Compound  Space group  System  Functional  Remark  Result
ZnGaON  R3m, No. 160  -  ML-r²SCAN  without LO-TO splitting  highest-frequency Γ mode without LO–TO splitting 671 cm-1
GeSbSe glass (atomic ratio Ge:Sb:Se = 45:3:52)  -  -  ML-r²SCAN+D3  a learned potential made the glass  predicted energy gap excluding band tails 1.51 eV
C$_{18}$H$_{14}$N$_2$O$_4$Zn  P$\bar{6}$, No. 174  -  ML-HSE  -  predicted band gap 3.95 eV
yttrium aluminum sulfide YAlS$_2$  C2/m, No. 12  -  ML-G0W0 with spin-orbit coupling  -  predicted band gap 0.74 eV
Cu with Mg in solid solution (650 K)  -  -  ML-r²SCAN  -  grain boundary segregation free energy -0.46 eV
indium gallium phosphide InGaP$_2$  P3m1, No. 156  neutral P monovacancy (V$_\text{P}$), phosphorus chemical potential at its upper limit  ML-r²SCAN  -  ΔE$_f$ 2.52 eV
GdGaAl intermetallic  P6$_3$/mmc, No. 194  (11$\bar{2}$4) surface  ML-r²SCAN  -  WF 3.77 eV
ThV$_2$O$_6$(SeO$_3$)  Pbcm, No. 57  -  ML-HSE  -  predicted band gap 3.94 eV
TaC(100) contact to monolayer HfSe$_2$  -  -  ML-r²SCAN+rVV10  -  work of adhesion W$_{adh}$ for rigid separation 0.92 J/m²
Se14H12Co3N2O12  P-1  -  ML-r²SCAN+rVV10  without LO-TO splitting  highest-frequency Γ mode without LO–TO splitting 3618 cm-1
rhombohedral Sb$_2$Te$_2$Se(0001) with a cubic GaP(110) overlayer  -  -  ML-r²SCAN+rVV10 with HSE06 band edges  -  valence band lineup (film measured from the substrate) -0.67 eV
Ti(0001)/TiO$_2$(110) (rutile structure) interface  -  -  ML-r²SCAN+rVV10 with HSE06 band edges  -  n-type Schottky barrier 0.26 eV
cadmium uranium selenide CdUSe$_4$  P6$_3$mc, No. 186  -  ML-r²SCAN  -  ε$_∞$ 11.1
Ta$_{20.7}$In$_{6.2}$Zr$_4$O$_{69.1}$ glass  -  -  ML-r²SCAN+rVV10  a learned potential made the glass  formation energy -2.94 eV atom⁻¹
Si–Al–Sc–O–N glass (21.4 at.% Si, 10.3 at.% Al, 6.5 at.% Sc, 49.4 at.% O and 12.4 at.% N)  -  -  an ML model of a learned potential  -  ρ$_{mass}$ 2.79 g/cm³
Sc$_6$GeAs$_2$Te$_3$  C2/m, No. 12  -  ML-r²SCAN+rVV10  -  predicted band gap 0.00 eV
TiAl on AlGaN2(10-10)  -  -  ML-r²SCAN with HSE06 band edges  this method failed a lab check  n-type Schottky barrier 1.46 eV
Li2Zr7N10  P21/m  (001) surface  ML-r²SCAN  -  ionisation energy 4.68 eV
NFO  Fd$\bar{3}$m, No. 227  Ni_Fe + Fe_Ni antisite pair, charge: 0  ML-r²SCAN+U  -  formation energy of a pair of neighbouring anti-site defects 0.33 eV
calcium nickel oxide Ca$_3$Ni$_2$O$_5$  Immm, No. 71  -  ML-r²SCAN+U  -  static dielectric constant κ 13.5
magnesium mercury cadmium sulfide MgHgCd$_2$S$_4$  Pmn2$_1$, No. 31  -  ML-r²SCAN  -  r2SCAN electronic dielectric constant 5.39
TlY(IO3)4  Cc  -  ML-r²SCAN+rVV10  -  formation energy per atom -1.00 eV atom⁻¹
Ba$_8$Ag$_5$Cd intermetallic  I$\bar{4}$, No. 82  -  ML-r²SCAN  -  formation energy per atom -0.20 eV atom⁻¹
Sr3MoN4  Pmn21  Sr and Mo on each other's sites, charge: 0  ML-r²SCAN  -  formation energy of a pair of neighbouring anti-site defects 4.91 eV